formula  symmetry  case  theory  remark  result
KTa0.25Sb0.75O3/PbSnO3 on LaLuO3(001)  -  -  an ML model of a dielectric-dependent hybrid + spin-orbit coupling  this method failed a lab check  CBO (PbSnO3 − KTa0.25Sb0.75O3) 1.31 eV
intermetallic Li9TlPd5  Immm  -  ML-DFT-r2SCAN  -  B0 50.6 GPa
Ca2TeO5  C2/c  (110) surface, from the bulk band edges  ML-DFT-HSE06  -  ionization energy 6.55 eV
intermetallic Hf2Mn3Cu  R-3m  Cu–Mn antisite pair, charge: 0  ML-DFT-r2SCAN  -  total energy change on exchanging the positions of two nearby atoms 0.08 eV